A fitted model's guesses for real and hypothetical materials (not simulated directly):

According to ML-r2SCANh, RbNa2B6O10Br [Pnma] (remark: without LO-TO splitting) has a highest phonon wavenumber at q = 0 (without LO–TO splitting) of 1548 cm⁻¹.

According to ML-DFT (r2SCAN), AgAlGeSe4 [I-4] (remark: without LO-TO splitting) has a highest phonon wavenumber at q = 0 (without LO–TO splitting) of 358 cm⁻¹.